Surrogate-model predictions

## bismuth dioxide (100)/Si3Ge(112) [diamond structure (110)] interface
ML-predicted r²SCAN+rVV10 results
work of separation: 2.2 J m⁻²